Surrogate-model predictions

{"compound": "V₂AlC(0001)/MgSiAs₂(001) interface", "method": "ML-estimated r2SCAN+rVV10", "remark": "this method failed a lab check: work of separation", "ideal work of separation [J/m²]": 3.08}